ML-r2SCAN+rVV10 with HSE06 band edges predicts that Ni on Cu's site in BiCuO2 (P21/m) (remark: further charges may be stable) has a (0/1−) charge transition level below the CBM of 0.02 eV. ML-HSE predicts that C on As's site in CuGa3As2Te2 (P-4m2) (remark: further charges may be stable) has a (0/1−) charge transition level below the CBM of 0.93 eV. ML-r2SCAN with HSE06 band edges gives Li on Mg's site in Mg5SeS4 (I4/mmm) (remark: further charges may be stable) a (0/1−) charge transition level below the CBM of 3.18 eV. ML-r2SCAN+rVV10 with HSE06 band edges gives Ge on the As site in SbAs3Se6 (P2_1/m, monoclinic) (remark: further charges may be stable) a (0/1−) charge transition level below the CBM of 0.89 eV.